Within ML-r²SCAN+rVV10 with HSE06 band edges, CaCO3(10-11) (R-3c) with a Pd3Te2(010) (Cmcm) overlayer (remark: this method failed a lab check) is found to have a Schottky barrier Φ_n of 4.0 eV.
TbIrIn (space group P-62m) was studied in ML-r²SCAN, where its ħω_p equals 3.3 eV.